Surrogate-model predictions

crystal; theory; remark; work of separation W_sep [J m⁻²]
C2/m CuAl(11-2) on P63/mmc Tl(10-11); ML-r²SCAN+rVV10; -; 1.34
hexagonal close-packed Lu(101̄1)/Fe2P-type Pd₂Si(0001); ML-r²SCAN+rVV10; -; 3.86
trigonal HfTe₂(0001)/matlockite-type NdOCl(001); ML-r²SCAN+rVV10; this method failed a lab check: work of separation; 0.22
B2 PrCd(111)/tetragonal Mo₅Ge₃(101); ML-r²SCAN+rVV10; -; 3.03
hexagonal AuSn(101̄1)/tetragonal TeO₂(101); ML-r²SCAN+rVV10; this method failed a lab check: work of separation; 0.63
cubic LaMg(111)/rhombohedral KPrTe₂(0001); ML-r²SCAN+rVV10; this method failed a lab check: work of separation; 0.55
cubic TiRu(100)/ζ-Fe2N-type W₂C(101); ML-r²SCAN+rVV10; -; 5.63
tetragonal SnO₂(100)/trigonal BaMg₂Sb₂(101̄1); ML-r²SCAN+rVV10; -; 0.97
cubic LiZn(111)/A15 W(111); ML-r²SCAN+rVV10; -; 3.39
cubic Laves phase YRh₂(110)/H-phase Ti₂AlN(0001); ML-r²SCAN+rVV10; -; 4.7
cubic LaSb(100)/tetragonal AlInAs₂(100) [zincblende (110)]; ML-r²SCAN+rVV10; this method failed a lab check: work of separation; 0.7
L12 ScRh₃(100)/emplectite BiCuS₂(001); ML-r²SCAN+rVV10; this method failed a lab check: work of separation; 2.27
Ca(001) on Y2Si2O7(111) (thortveitite structure); ML-r²SCAN+rVV10; this method failed a lab check: a work of adhesion's change between two substrates; 1.2
orthorhombic ScSi(010)/orthorhombic PtGe(101); ML-r²SCAN+rVV10; -; 2.62
Na(110)/Sc-terminated aluminium diboride-type ScB₂(112̄1); ML-r²SCAN+rVV10; this method has passed no lab check, and failed one on pairs that react; 0.78
orthorhombic CaAg(111)/hexagonal NbN(101̄2); ML-r²SCAN+rVV10; -; 3.09
tetragonal MoSi₂(001)/cubic TiRu(111); ML-r²SCAN+rVV10; -; 4.95
hexagonal Nb₃S₄(101̄0)/tetragonal Pb₂ZrTiO₆(100) [perovskite (110)]; ML-r²SCAN+rVV10; this method failed a lab check: work of separation; 1.54
orthorhombic VB(111)/tetragonal Ti₅Se₄(110); ML-r²SCAN+rVV10; -; 2.1
L12 Ni₃Si(111)/cubic ScPd₃(111); ML-r²SCAN+rVV10; -; 3.61
tetragonal FePd(101)/tetragonal WSi₂(110); ML-r²SCAN+rVV10; -; 3.84
I41md NbAs(101) on P-3m1 Co2AlSi2(0001); ML-r²SCAN+rVV10; -; 2.28
orthorhombic HfSi₂(021)/orthorhombic Cr₃C₂(001); ML-r²SCAN+rVV10; -; 3.82
rhombohedral RbErO₂(101̄4)/cubic BaZrO₃(110); ML-r²SCAN+rVV10; -; 1.03
tetragonal WSi₂(001)/tetragonal Hf₃Ge₂(100); ML-r²SCAN+rVV10; -; 3.66
cubic TiRu(100)/cubic Laves phase YPt₂(110); ML-r²SCAN+rVV10; -; 4.23
half-Heusler NbFeSb(110)/post-perovskite CaPtO₃(110); ML-r²SCAN+rVV10; -; 3.43
Pa-3 RuTe2(111) on F-43m AgI(111)A; ML-r²SCAN+rVV10; -; 0.88
W(110) on BaF2(111) (fluorite structure); ML-r²SCAN+rVV10; this method failed a lab check: a work of adhesion's change between two substrates; 0.73
tetragonal Ta₂Se(001)/rhombohedral CuRhO₂(011̄2); ML-r²SCAN+rVV10; this method failed a lab check: work of separation; 0.79
Ni(001)/rock salt-type TiC(001); ML-r²SCAN+rVV10; this method has passed no lab check, and failed one on pairs that react; 3.56
I4/mmm In(001) on Fd-3m ScNi2(100); ML-r²SCAN+rVV10; -; 2.95